* ZnCrF5 (C2/c): ML-r2SCAN+U and HSE06 electronic permittivity 2.33
* KxNa1−xNbO3 (x = 0.5)–K0.5Ag0.5Ta0.25Nb0.75O3 heterointerface on LSAT(001): an ML model of a dielectric-dependent hybrid+SOC (remark: this method failed a lab check) hole barrier from the first layer into the second -0.59 eV
* AlBClF (P1), temperature: 300 K: ML-r2SCAN+rVV10 isotopically pure lattice thermal conductivity 5.0 W/(m K)
* MgBi4In4 (P42/nmc), (211) face: ML-r2SCAN surface energy 0.31 J/m²